Surrogate-model predictions

1. TaC(100) grown on TaB2(0001): estimated r2SCAN+rVV10 W_sep 3.96 J m⁻²
2. MgAu(110) grown on Mg(10-10): estimated r2SCAN+rVV10 W_sep 1.68 J m⁻²
3. Os(0001)/corundum-type Al2O3(01−12): estimated r2SCAN+rVV10 (remark: this method failed a lab check: a work of adhesion's change between two substrates) W_sep 1.5 J m⁻²
4. Cu6Sn5(100) grown on CaCrO4(101): estimated r2SCAN+rVV10 (remark: this method failed a lab check: work of separation) W_sep 0.82 J m⁻²